Surrogate-model predictions

compound & case & functional & migration energy [eV] \\
\hline
tetragonal ZrO2 & Pt in interstitial configuration with charge +2 & ML-r2SCAN & 2.23 \\